Approximate values from a learned model for possibly hypothetical materials (not simulated directly).

Calculations on BaRh4Sb2 (space group R3m) with ML-r²SCAN yield a R at λ = 650 nm of 58 %.

Calculations on SrGaGe (space group Imm2) with ML-r²SCAN yield a R at λ = 650 nm of 38 %.

With ML-r²SCAN, we obtain for Er4Rh3Al (space group Pmm2) a R at λ = 650 nm of 58 %.

With ML-r²SCAN, we obtain for MgAl6Sn (space group P4/mmm) a R at λ = 650 nm of 87 %.

With ML-r²SCAN, we obtain for Zr3Ir7Si4 (space group C2/m) a R at λ = 650 nm of 51 %.

With ML-r²SCAN, we obtain for Zr3PtIn3Si2 (space group P-62m) a R at λ = 650 nm of 53 %.

Calculations on Dy2Ni2Al (space group Immm) with ML-r²SCAN yield a R at λ = 650 nm of 57 %.

With ML-r²SCAN, we obtain for YCuSn (space group P6_3/mmc) a R at λ = 650 nm of 58 %.

With ML-r²SCAN+rVV10, we obtain for LaHfTiSb4 (space group R-3m) a R at λ = 650 nm of 48 %.

With ML-r²SCAN, we obtain for Ta4NbV (space group C2/m) a R at λ = 650 nm of 58 %.

Calculations on Y12Co6Pt (space group Im-3) with ML-r²SCAN yield a R at λ = 650 nm of 53 %.

With ML-r²SCAN, we obtain for Li2CoGa (space group F-43m) a R at λ = 650 nm of 69 %.

With ML-r²SCAN, we obtain for LaNi2Ir (space group R-3m) a R at λ = 650 nm of 60 %.

Calculations on La3Al (space group Immm) with ML-r²SCAN yield a R at λ = 650 nm of 66 %.

With ML-r²SCAN, we obtain for CaInPd (space group Pnma) a R at λ = 650 nm of 62 %.

With ML-r²SCAN, we obtain for CrNiRh4Si2 (space group P4/mmm) a R at λ = 650 nm of 58 %.

With ML-r²SCAN, we obtain for YLa2Ir9 (space group R-3m) a R at λ = 650 nm of 65 %.

With ML-r²SCAN, we obtain for TaNb4CdInFe (space group Pm) a R at λ = 650 nm of 58 %.

Calculations on Ba3Ni4Ge4 (space group Immm) with ML-r²SCAN yield a R at λ = 650 nm of 53 %.

With ML-r²SCAN, we obtain for ZrCo4Ga (space group F-43m) a R at λ = 650 nm of 60 %.

With ML-r²SCAN, we obtain for BaZrInGe2 (space group I4mm) a R at λ = 650 nm of 49 %.

Calculations on YNi4Zn2Al (space group R-3m) with ML-r²SCAN yield a R at λ = 650 nm of 65 %.

With ML-r²SCAN, we obtain for SrNi6Sb4 (space group P-6m2) a R at λ = 650 nm of 49 %.

Calculations on Zr8Ti6MnB2C9 (space group P3m1) with ML-r²SCAN yield a R at λ = 650 nm of 47 %.